Learned estimates of DFT results for possibly hypothetical materials (not first-principles results)

ML-HSE06+SOC run on In0.5Al0.4375Ga0.0625P/Si0.125Ge0.875, (001) orientation, at the in-plane lattice constant of GaAs (remark: this method failed a lab check) finished: valence band discontinuity ΔEv (positive if higher in the first layer) = -1.19 eV